Estimates for ideal, clean interfaces

We ran surrogate r2SCAN+rVV10 on Rh(110) deposited on Ca$_{2}$Ta$_{2}$O$_{7}$(110) (remark: this method failed a lab check: work of separation) and found that its work of separation W$_{sep}$ is 1.19 J/m².